Estimated by a model fitted to DFT

ML-predicted r2SCAN+rVV10 run on Ag3Sn (001) with a Ga (100) overlayer finished: ideal work of separation = 1.3 J/m²
ML-predicted r2SCAN+rVV10 run on Pm-3m MgPd(111) on Fd-3m Ge(110) (remark: this method failed a lab check: work of separation) finished: ideal work of separation = 2.3 J/m²
ML-predicted r2SCAN+rVV10 run on film of Bi (0001) on Nb2C (0001) (anti-CdI2 type) (remark: this method has passed no lab check, and failed one on pairs that react) finished: ideal work of separation = 2.1 J/m²
ML-predicted r2SCAN+rVV10 run on Bi2TeO6 (010) with a hexagonal GaN (11-20) overlayer finished: ideal work of separation = 2.7 J/m²
ML-predicted r2SCAN+rVV10 run on Na (100) with a Ti5Si4 (001) overlayer finished: ideal work of separation = 1.2 J/m²
ML-predicted r2SCAN+rVV10 run on Ca2Pt3O8 (0001) with a ZrB2 (0001) overlayer (remark: this method failed a lab check: work of separation) finished: ideal work of separation = 7.6 J/m²
ML-predicted r2SCAN+rVV10 run on PdS (101) with a MgAg (110) overlayer (remark: this method failed a lab check: work of separation) finished: ideal work of separation = 2 J/m²
ML-predicted r2SCAN+rVV10 run on CaTiO3 (001) with a NbPd3 (112) overlayer (remark: this method failed a lab check: work of separation) finished: ideal work of separation = 1.9 J/m²
ML-predicted r2SCAN+rVV10 run on InTaO4 (010) with an YZn (110) overlayer (remark: this method failed a lab check: work of separation) finished: ideal work of separation = 2.7 J/m²
ML-predicted r2SCAN+rVV10 run on P63/mmc ZrNi3(0001) on Pm-3m YPd3(111) finished: ideal work of separation = 3.3 J/m²
ML-predicted r2SCAN+rVV10 run on ZrGe2 (010) with a PtAl (100) overlayer finished: ideal work of separation = 2.5 J/m²
ML-predicted r2SCAN+rVV10 run on BaCO3 (100) with a GdAlO3 (110) overlayer finished: ideal work of separation = 1.4 J/m²